Surrogate-model predictions

According to estimated HSE, Hf on Si's site next to P on O's site in α-quartz SiO2 in P3221 has a binding energy (positive if they attract) (Fermi level at mid-gap) of 0.28 eV.